Note: every value here is a machine-learned estimate of the named method's result; none was calculated or measured. Some random noise has been added.

Note that the ML-predicted HSE06 interstitial trapping energy (energy before capture minus energy after, neutral charge states throughout) for the vacancy-centred As4V cluster in Ge (Fd-3m) with the Pd interstitial attached is 2.3 eV.
The ML-predicted HSE06 number for the total association energy (energy released when the vacancy and all dopants come together, all species neutral) of a dopant-vacancy complex of composition As2V in germanium is about 3.01 eV.
The ML-predicted HSE06 result for the pair binding energy (neutral charge states, negative if unbound) of one Ta atom in an interstitial position directly beside vanadium occupying one Al site in LaAlO3 (R-3c) is 3.0 eV.
System: vanadium substituting for Si and interstitial B side by side in SiO2; functional: ML-predicted HSE06; binding energy (energy released when two neutral defects form a neutral pair): 2.1 eV.
Entry for the defect in Ge (Fd-3m) made by adding the Cr interstitial to the dopant-decorated vacancy N4V: ML-predicted HSE06 incremental binding energy (separate cluster and interstitial minus the combined complex, all neutral) = 1.9 eV.
Note that the ML-predicted HSE06 pair binding energy (energy of the isolated neutral defects minus that of the neutral pair) for cuprite Cu2O with Sr substituting for Cu sitting right next to substitutional Sb on the Cu site is about 0.98 eV.
We consider Cu(001)/4H-type SiC(11-20) with S at 13.1 atoms per nm² between film and substrate (remark: not checked against measurements), for which the ML-predicted r2SCAN work of separation after relaxation is 1.6 J/m2.
For the solute segregation energy (energy with the dopant at its preferred interface site less that with it in the semiconductor) for Se at a site normally held by Si at the interface of Nb5Si3 on SiGe(001) (remark: an idealized interface), the ML-predicted r2SCAN value is -2.4 eV.
In the case of the nearest-neighbour pair of interstitial H and Au at an interstitial site in BeO, the defect-pair binding energy (all species neutral, positive for attraction) from ML-predicted HSE06 is 3.8 eV.
[ML-predicted HSE06] The defect binding energy (pair and separate parts all uncharged, positive means bound) for the 1NN complex of one Zn atom in place of a host La atom with C substituting for O in hexagonal La2O3 is 0.4 eV.
